interface of In$_{0.375}$Al$_{0.375}$Ga$_{0.25}$P$_{0.9375}$Sb$_{0.0625}$ with Si$_{0.84375}$Ge$_{0.15625}$ grown on Ge(001) by ML-HSE06+SOC (remark: this method failed a lab check) → conduction band offset ΔE$_{c}$ (positive if lower in In$_{0.375}$Al$_{0.375}$Ga$_{0.25}$P$_{0.9375}$Sb$_{0.0625}$) -0.69 eV
interface of In$_{0.4375}$Al$_{0.5625}$As$_{0.0625}$P$_{0.4375}$Sb$_{0.5}$ with In$_{0.3125}$Ga$_{0.6875}$As grown on GaAs$_{0.9375}$Sb$_{0.0625}$(001) by ML-HSE06+SOC (remark: this method failed a lab check) → conduction band offset ΔE$_{c}$ (positive if lower in In$_{0.4375}$Al$_{0.5625}$As$_{0.0625}$P$_{0.4375}$Sb$_{0.5}$) -0.44 eV
In0.3125Al0.6875As0.5625P0.4375/AlAs on GaAs(001) by ML-HSE06+SOC (remark: this method failed a lab check) → conduction band offset ΔE$_{c}$ (positive if lower in In$_{0.3125}$Al$_{0.6875}$As$_{0.5625}$P$_{0.4375}$) -0.04 eV
In0.5Ga0.5As/In0.5625Al0.4375As on InAs(001) by ML-HSE06+SOC (remark: this method failed a lab check) → conduction band offset ΔE$_{c}$ (positive if lower in In$_{0.5}$Ga$_{0.5}$As) 0.46 eV
In0.1875Al0.8125As/AlAs0.375Sb0.625 on InAs(001) by ML-HSE06+SOC (remark: this method failed a lab check) → conduction band offset ΔE$_{c}$ (positive if lower in In$_{0.1875}$Al$_{0.8125}$As) 0.27 eV
InAs0.9375Sb0.0625/In0.0625Al0.75Ga0.1875Sb on InP(001) by ML-HSE06+SOC (remark: this method failed a lab check) → conduction band offset ΔE$_{c}$ (positive if lower in InAs$_{0.9375}$Sb$_{0.0625}$) 1.05 eV
interface of Ge with Si$_{0.625}$Ge$_{0.25}$Sn$_{0.125}$ grown on Si$_{0.75}$Ge$_{0.25}$(001) by ML-HSE06+SOC (remark: this method failed a lab check) → conduction band offset ΔE$_{c}$ (positive if lower in Ge) -0.33 eV
interface of In$_{0.5}$Al$_{0.4375}$Ga$_{0.0625}$As with Al$_{0.25}$Ga$_{0.75}$As$_{0.5625}$Sb$_{0.4375}$ grown on GaAs(001) by ML-HSE06+SOC (remark: this method failed a lab check) → conduction band offset ΔE$_{c}$ (positive if lower in In$_{0.5}$Al$_{0.4375}$Ga$_{0.0625}$As) 0.29 eV
interface of GaAs with In$_{0.5}$Al$_{0.5}$As grown on InAs(110) by ML-HSE06+SOC (remark: this method failed a lab check) → conduction band offset ΔE$_{c}$ (positive if lower in GaAs) 0.49 eV
interface of Hg$_{0.6875}$Zn$_{0.25}$Cd$_{0.0625}$Te with Zn$_{0.4375}$Mg$_{0.5625}$Te grown on CdTe(001) by ML-HSE06+SOC (remark: this method failed a lab check) → conduction band offset ΔE$_{c}$ (positive if lower in Hg$_{0.6875}$Zn$_{0.25}$Cd$_{0.0625}$Te) 1.42 eV
interface of Hg$_{0.3125}$Mg$_{0.6875}$S with In$_{0.375}$Ga$_{0.625}$As$_{0.25}$P$_{0.75}$ grown on GaP(001) by ML-HSE06+SOC (remark: this method failed a lab check) → conduction band offset ΔE$_{c}$ (positive if lower in Hg$_{0.3125}$Mg$_{0.6875}$S) 0.45 eV
In0.4375Ga0.5625As/Al0.5625Ga0.4375As0.625Sb0.375 on InP(001) by ML-HSE06+SOC (remark: this method failed a lab check) → conduction band offset ΔE$_{c}$ (positive if lower in In$_{0.4375}$Ga$_{0.5625}$As) 0.91 eV
interface of Al$_{0.25}$Ga$_{0.75}$N with In$_{0.25}$Al$_{0.375}$Ga$_{0.375}$N grown on GaN(0001) by ML-HSE06+SOC (remark: this method failed a lab check) → conduction band offset ΔE$_{c}$ (positive if lower in Al$_{0.25}$Ga$_{0.75}$N) -0.55 eV
interface of In$_{0.1875}$Al$_{0.0625}$Ga$_{0.75}$As$_{0.4375}$P$_{0.5625}$ with Si$_{0.96875}$Sn$_{0.03125}$ grown on Ge(110) by ML-HSE06+SOC (remark: this method failed a lab check) → conduction band offset ΔE$_{c}$ (positive if lower in In$_{0.1875}$Al$_{0.0625}$Ga$_{0.75}$As$_{0.4375}$P$_{0.5625}$) -0.51 eV
interface of AlSb with In$_{0.375}$Al$_{0.625}$P$_{0.25}$Sb$_{0.75}$ grown on In$_{0.125}$Al$_{0.875}$Sb(001) by ML-HSE06+SOC (remark: this method failed a lab check) → conduction band offset ΔE$_{c}$ (positive if lower in AlSb) -0.21 eV
In0.8125Ga0.1875As0.625P0.375/Al0.75Ga0.25Sb on InP(001) by ML-HSE06+SOC (remark: this method failed a lab check) → conduction band offset ΔE$_{c}$ (positive if lower in In$_{0.8125}$Ga$_{0.1875}$As$_{0.625}$P$_{0.375}$) 0.83 eV